Learned estimates of DFT results (not first-principles results):

ML-DFT-r2SCAN run on Th2OsSn (No. 225), neutral vacancy on the Th sublattice, Th-rich finished: energy of formation = 1.7 eV
ML-DFT-r2SCAN run on TaV5S2 (No. 71), neutral vacancy on the S sublattice, S-rich finished: energy of formation = 4.0 eV
ML-DFT-r2SCAN run on RbBiSe2 (R-3m), neutral Se vacancy, Se-rich finished: energy of formation = 2.5 eV
ML-r2SCAN+rVV10 run on Y2CdSe4 (No. 74), neutral vacancy on the Se sublattice, Se-rich finished: energy of formation = 3.4 eV
ML-DFT-r2SCAN run on CaCoGe (No. 129), neutral vacancy on the Co sublattice, Co-rich finished: energy of formation = 0.7 eV
ML-r2SCAN+rVV10 run on YIn3SnO4 (No. 166), neutral vacancy on the Y sublattice, Y-rich finished: energy of formation = 8.5 eV
ML-DFT-r2SCAN run on Hf5N6 (No. 193), neutral vacancy on the N sublattice, N-rich finished: energy of formation = 3.7 eV
ML-DFT-r2SCAN run on C8H6BrN3O (No. 2), neutral vacancy on the O sublattice, O-rich finished: energy of formation = 2.5 eV